Surrogate-model predictions

ML-r2SCAN+rVV10 gives I-42m V3S(110) on I4/mcm Mo5Si3(100) a separation work of 4.2 J/m². ML-r2SCAN+rVV10 gives Be(10-11) on a V3Sb(110) substrate a separation work of 4.6 J/m².